Surrogate-model predictions

crystal	symmetry	system	theory	binding energy (positive if they attract) (C_O(+4) + W_Hf(+2) → C_O–W_Hf(+6)) [eV]
monoclinic HfO2	P21/c	C on O's site next to W on Hf's site	ML-estimated HSE	-0.85